# Machine-learning estimates for materials that may not exist (not calculations)

amorphous Ta73Hf15Zr12 oxide was studied in ML-r2SCAN with HSE06's shift (remark: a learned potential made the glass; this method failed a lab check), where its predicted E$_{g}$ (Tauc) equals 4.72 eV. Ta$_{19.4}$Zr$_{9.3}$Nb$_{1.2}$O$_{70.1}$ glass was studied in ML-r2SCAN with HSE06's shift (remark: a learned potential made the glass; this method failed a lab check), where its predicted E$_{g}$ (Tauc) equals 4.66 eV. titanium-silicon-selenium glass (7 at.% Ti, 9 at.% Si and 84 at.% Se) was studied in ML-r2SCAN with HSE06's shift (remark: a learned potential made the glass; this method failed a lab check), where its predicted E$_{g}$ (Tauc) equals 1.50 eV. Within ML-r2SCAN with HSE06's shift, Ge$_{26.2}$Mg$_{10.7}$O$_{63.1}$ glass (remark: a learned potential made the glass; this method failed a lab check) is found to have a predicted E$_{g}$ (Tauc) of 4.17 eV. Within ML-r2SCAN with HSE06's shift, Ta$_{24.9}$Al$_{3}$Hf$_{1.8}$O$_{70.3}$ glass (remark: a learned potential made the glass; this method failed a lab check) is found to have a predicted E$_{g}$ (Tauc) of 4.72 eV. Within ML-r2SCAN with HSE06's shift, Si$_{25.1}$Ca$_{9.4}$Zn$_{4.7}$O$_{53.5}$N$_{7.3}$ glass (remark: a learned potential made the glass; this method failed a lab check) is found to have a predicted E$_{g}$ (Tauc) of 5.31 eV. Within ML-r2SCAN with HSE06's shift, amorphous Si78Ta22 oxynitride with 32% N (remark: a learned potential made the glass; this method failed a lab check) is found to have a predicted E$_{g}$ (Tauc) of 3.87 eV. amorphous Al51Si30Ge13P6 oxide was studied in ML-r2SCAN with HSE06's shift (remark: a learned potential made the glass; this method failed a lab check), where its predicted E$_{g}$ (Tauc) equals 5.39 eV.